Rough figures, taken from calculations and perturbed at random.

Property: E(0/1-) - E_VBM; system: the vacancy–C complex (Va_O–C_O) in monoclinic hafnium dioxide (P2_1/c, monoclinic); approximate PBE0 value: 5.3 eV.
Modelling the C–C complex (C_Si–C_O) in alpha-quartz silicon(IV) oxide (P3_221, trigonal) with approximate HSE06, one finds that the association energy (neutral defects, positive if bound) is about 2.3 eV.
In approximate r²SCAN, the lowest energy found at a separation of 3.73 Å relative to the nearest-neighbor pair (charge state +1) associated with As on N's site next to C on Ga's site in wurtzite GaN (P63mc) (remark: As_N–C_Ga(+1) can rearrange into a lower defect; As_N–C_Ga can rearrange into a lower defect) is about 1.83 eV.
In this work, the association energy (C_O^0 + F_i^0 → (C_O–F_i)^0, positive if bound) for the F–C complex (F_i–C_O) in low quartz (silicon(IV) oxide) (remark: C_O–F_i can rearrange into a lower defect; F_i can rearrange into a lower defect) at the approximate PBE0 level is about 4.45 eV.
Based on approximate HSE06, the association energy (neutral defects, positive if bound) for Ba on Hf's site next to Ca on Hf's site in monoclinic HfO2 (P21/c) (remark: the host may rearrange around Ba_Hf–Ca_Hf(0); the host may rearrange around Ba_Hf(0); the host may rearrange around Ca_Hf(0)) is estimated at 1.90 eV.
Method: approximate r2SCAN+rVV10 with HSE06 band edges; property: barrier height for electrons going from CdI2 to CF; structure: a vertical CF/CdI2 heterostructure of monolayers; value: about -0.7 eV.
The short answer is that the approximate HSE06 segregation energy from bulk In0.5Ga0.5As for N_As at the In0.5Al0.5As/In0.5Ga0.5As(001) interface (2D concentration of 1.44×10¹⁴ atoms per cm²) is -0.63 eV.
Question: For the vacancy–Y complex (Va_F–Y_Ca) in CaF2 (calcium difluoride) (Fm-3m, cubic), what is the association energy (neutral defects, positive if bound) in approximate HSE06? Answer: about 1.3 eV.
Estimated p-type Schottky barrier for the LaRu2(100)/SrTe(100) interface (remark: this method failed a lab check: a barrier's change between two metals on one substrate) (approximate r2SCAN+rVV10 with HSE06 band edges): about 1.94 eV.
The entry for Se in place of N at the interface of AlN on GaN(0001) (2.85×10¹⁴ per cm²) records the approximate r²SCAN ΔE (replacing N in GaN atomic layer 6, with respect to the main interface site) as about 0.04 eV.
Applied to silicon contacted by amorphous Ti0.50Si0.50 (wide sample 1) with P in place of Si at site 1 of plane 3 (4 neighboring Si atoms), approximate HSE06 with spin–orbit coupling gives the segregation energy with respect to a bulk site as -0.5 eV.
Estimated barrier height for electrons going from CdTe to Hg0.5625Zn0.125Mg0.3125Te for the junction between CdTe and Hg0.5625Zn0.125Mg0.3125Te, (001) orientation, at the in-plane lattice constant of CdTe (approximate HSE06 with spin–orbit coupling): about -0.31 eV.
The short answer is that the approximate r²SCAN association energy (Va_Ge^1- + H_i^1+ → (Va_Ge–H_i)^0, positive if bound) for the H–vacancy complex (H_i–Va_Ge) in diamond-cubic germanium is 1.86 eV.
In the approximate r²SCAN description of I in Ta at 650 K, the segregation energy at the most favourable site is about -1.32 eV.
Applied to interfacial B occupying Ga or In lattice sites in the In0.25Ga0.75As/GaAs(001) heterostructure (2D concentration of 0.78×10¹⁴ atoms per cm²), approximate r²SCAN gives the segregation energy from bulk GaAs as about -0.1 eV.
